Machine-learning estimates, not calculations

According to surrogate r2SCAN+rVV10, a cubic BeSe(100)/orthorhombic CaSO₄(010) junction has a work of separation (WoS) of 0.65 J m⁻².
At the surrogate r2SCAN+rVV10 level, a rhombohedral Bi(0001)/tetragonal CuAu(001) junction shows a work of separation (WoS) of 1.43 J m⁻².
At the surrogate r2SCAN+rVV10 level, a tetragonal Nb₃Si₂(110)/hexagonal Ti₃Se₄(10-10) junction shows a work of separation (WoS) of 2.9 J m⁻².
At the surrogate r2SCAN+rVV10 level, a cubic LaMg₂(111)/rhombohedral PrAlO₃(0001) junction (remark: this method failed a lab check: work of separation) shows a work of separation (WoS) of 1.41 J m⁻².